# ML estimates for known or invented materials

Within ML-r²SCAN+rVV10, Na(110) on a MnP-type NiGe(111) substrate (remark: this method failed a lab check) is found to have a separation work of 1.4 J m-2.
O vacancy in SrTeO4 (space group P2/c) was studied in ML-HSE06 (remark: further charges may be stable), where its transition level ε(0/1+) measured from the VBM equals 1.6 eV.
Rb2Al4S7 (space group Pmc21) was studied in ML-r2SCAN, where its hole eff. mass equals 3.2 m_e.
Within ML-r2SCAN, monoclinic ScBi(PO4)2(001) (space group No. 12) is found to have an ionisation energy of 5.7 eV.
Within ML-r2SCAN, amorphous SiO2-SrO (35 mol% SrO, balance SiO2) (remark: a learned potential made the glass) is found to have a static relative permittivity εr of 8.
Within ML-r2SCAN, cubic LiNi2Ru(210) (space group No. 225) is found to have a work function of 3.9 eV.
amorphous P92Cu8 oxynitride with 49% N was studied in ML-r2SCAN (remark: a learned potential made the glass), where its static relative permittivity εr equals 7.1.
Within an ML model of a dielectric-dependent hybrid + spin-orbit coupling, Sr0.5Pb0.5TiO3/BiGaO3 on NdGaO3(001) (remark: this method failed a lab check) is found to have a CBM of BiGaO3 relative to Sr0.5Pb0.5TiO3 of 0.6 eV.
orthorhombic C2H6SeOCl2 (space group No. 25) was studied in ML-HSE06, where its predicted band gap equals 3.7 eV.
hexagonal Ca2Y3Mg10Ru3Rh9 (space group No. 187) was studied in ML-r2SCAN, where its predicted band gap equals 0.0 eV.
hexagonal GaN(0001)A grown on tetragonal TiSb2(112) was studied in ML-r²SCAN+rVV10 (remark: this method failed a lab check), where its ideal work of separation (W_sep) equals 2.4 J m-2.
Within ML-r²SCAN+rVV10, an Ir(100) contact to Bi2Se3 monolayer is found to have an unrelaxed separation energy per unit area of 3.3 J m-2.